Machine-learning estimates, not calculations

Task: estimate the ML-predicted HSE06 result for Zn occupying one Al site and one Te atom in place of a host O atom side by side in α-Al2O3.
Answer: neutral binding energy 2.22 eV